Approximate values from a learned model for known or invented materials (not calculations).

ML-r²SCAN shifted to the HSE06 gap gives WBiBaKO₆ [P2₁/m] an Abbe value of 21.3.